Approximate values from a learned model for materials that may not exist

At the ML-r2SCAN level, hexagonal Zr6CuBi2 (#189) shows a room-temperature resistivity of 57 micro-ohm cm.
At the ML-r2SCAN level, Ni8SnRh2S5 (P-3m1) shows a room-temperature resistivity of 57 micro-ohm cm.
According to ML-r2SCAN, hexagonal Co2Si3 (#194) has a room-temperature resistivity of 13 micro-ohm cm.
At the ML-r2SCAN level, trigonal BaSi2 (#164) shows a room-temperature resistivity of 32 micro-ohm cm.